Rh2V(0001) (P-3m1) by ML-DFT-r2SCAN → vacuum work function 4.63 eV